{"compound": "largely disordered Al3Pt/a-HfO2 interface, with 7 interfacial O atoms per nm²", "method": "ML-DFT (r2SCAN)", "remark": "a learned potential made the glass", "unrelaxed work of separation [J/m²]": 3.40}
{"compound": "NiZn/a-ZrO2 interface", "method": "ML-DFT (r2SCAN)", "remark": "a learned potential made the glass", "unrelaxed work of separation [J/m²]": 1.19}
{"compound": "crystalline Nb3Mo/a-HfSiO4 interface", "method": "ML-DFT (r2SCAN)", "remark": "a learned potential made the glass", "unrelaxed work of separation [J/m²]": 2.10}
{"compound": "Co3Pt on amorphous ZrO2", "method": "ML-DFT (r2SCAN)", "remark": "a learned potential made the glass", "unrelaxed work of separation [J/m²]": 1.84}
{"compound": "CoTa on amorphous Al2O3", "method": "ML-DFT (r2SCAN)", "remark": "a learned potential made the glass", "unrelaxed work of separation [J/m²]": 2.57}
{"compound": "Sn3Au/a-ZrO2 interface, with 2 interfacial O atoms per nm²", "method": "ML-DFT (r2SCAN)", "remark": "a learned potential made the glass", "unrelaxed work of separation [J/m²]": 1.66}
{"compound": "largely disordered NiW/a-ZrO2 interface", "method": "ML-DFT (r2SCAN)", "remark": "a learned potential made the glass", "unrelaxed work of separation [J/m²]": 3.20}
{"compound": "largely disordered Zr3Ba/a-ZrO2 interface, with 7 interfacial O atoms per nm²", "method": "ML-DFT (r2SCAN)", "remark": "a learned potential made the glass", "unrelaxed work of separation [J/m²]": 3.37}
{"compound": "W3Be/a-HfO2 interface", "method": "ML-DFT (r2SCAN)", "remark": "a learned potential made the glass", "unrelaxed work of separation [J/m²]": 3.04}
{"compound": "crystalline Zr3ScC4/a-ZrO2 interface", "method": "ML-DFT (r2SCAN)", "remark": "a learned potential made the glass", "unrelaxed work of separation [J/m²]": 4.04}
{"compound": "crystalline Ta3WN4/a-HfO2 interface, with 7 interfacial O atoms per nm²", "method": "ML-DFT (r2SCAN)", "remark": "a learned potential made the glass", "unrelaxed work of separation [J/m²]": 4.28}
{"compound": "largely disordered Y/a-HfSiO4 interface, with 2 interfacial O atoms per nm²", "method": "ML-DFT (r2SCAN)", "remark": "a learned potential made the glass", "unrelaxed work of separation [J/m²]": 3.66}
{"compound": "Ru3Os on amorphous HfO2 with 4.5 O/nm² between them", "method": "ML-DFT (r2SCAN)", "remark": "a learned potential made the glass", "unrelaxed work of separation [J/m²]": 2.14}
{"compound": "Y3Tl/a-Al2O3 interface", "method": "ML-DFT (r2SCAN)", "remark": "a learned potential made the glass", "unrelaxed work of separation [J/m²]": 3.30}
{"compound": "crystalline Ti3Au/a-Al2O3 interface", "method": "ML-DFT (r2SCAN)", "remark": "a learned potential made the glass", "unrelaxed work of separation [J/m²]": 3.56}
{"compound": "crystalline NbTaC2/a-HfSiO4 interface", "method": "ML-DFT (r2SCAN)", "remark": "a learned potential made the glass", "unrelaxed work of separation [J/m²]": 1.18}
{"compound": "Fe3Ni on amorphous ZrO2 with 7 O/nm² between them", "method": "ML-DFT (r2SCAN)", "remark": "a learned potential made the glass", "unrelaxed work of separation [J/m²]": 2.67}
{"compound": "largely disordered Sc3V/a-HfSiO4 interface, with 4.5 interfacial O atoms per nm²", "method": "ML-DFT (r2SCAN)", "remark": "a learned potential made the glass", "unrelaxed work of separation [J/m²]": 3.07}
{"compound": "BeCr/a-ZrO2 interface", "method": "ML-DFT (r2SCAN)", "remark": "a learned potential made the glass", "unrelaxed work of separation [J/m²]": 3.10}
{"compound": "AgPt/a-ZrO2 interface", "method": "ML-DFT (r2SCAN)", "remark": "a learned potential made the glass", "unrelaxed work of separation [J/m²]": 0.87}
{"compound": "Y/a-Al2O3 interface", "method": "ML-DFT (r2SCAN)", "remark": "a learned potential made the glass", "unrelaxed work of separation [J/m²]": 4.11}
{"compound": "AgSc/a-Al2O3 interface, with 4.5 interfacial O atoms per nm²", "method": "ML-DFT (r2SCAN)", "remark": "a learned potential made the glass", "unrelaxed work of separation [J/m²]": 3.40}
{"compound": "largely disordered MgRu/a-HfSiO4 interface, with 7 interfacial O atoms per nm²", "method": "ML-DFT (r2SCAN)", "remark": "a learned potential made the glass", "unrelaxed work of separation [J/m²]": 2.91}
{"compound": "Ta3Ir on amorphous HfO2", "method": "ML-DFT (r2SCAN)", "remark": "a learned potential made the glass", "unrelaxed work of separation [J/m²]": 3.43}
{"compound": "Co3Ir/a-HfSiO4 interface", "method": "ML-DFT (r2SCAN)", "remark": "a learned potential made the glass", "unrelaxed work of separation [J/m²]": 1.23}
{"compound": "Si3Ta/a-SiO2 interface", "method": "ML-DFT (r2SCAN)", "remark": "a learned potential made the glass", "unrelaxed work of separation [J/m²]": 0.57}
{"compound": "Tc3Ru/a-ZrO2 interface, with 2 interfacial O atoms per nm²", "method": "ML-DFT (r2SCAN)", "remark": "a learned potential made the glass", "unrelaxed work of separation [J/m²]": 2.69}
{"compound": "W3Lu/a-ZrO2 interface", "method": "ML-DFT (r2SCAN)", "remark": "a learned potential made the glass", "unrelaxed work of separation [J/m²]": 3.82}
{"compound": "Sb3Tl on amorphous HfSiO4 with 4.5 O/nm² between them", "method": "ML-DFT (r2SCAN)", "remark": "a learned potential made the glass", "unrelaxed work of separation [J/m²]": 1.39}
{"compound": "RuZr/a-Al2O3 interface, with 2 interfacial O atoms per nm²", "method": "ML-DFT (r2SCAN)", "remark": "a learned potential made the glass", "unrelaxed work of separation [J/m²]": 3.16}
{"compound": "crystalline PtZrC2/a-HfO2 interface", "method": "ML-DFT (r2SCAN)", "remark": "a learned potential made the glass", "unrelaxed work of separation [J/m²]": 2.00}
{"compound": "Mn/a-SiO2 interface", "method": "ML-DFT (r2SCAN)", "remark": "a learned potential made the glass", "unrelaxed work of separation [J/m²]": 1.37}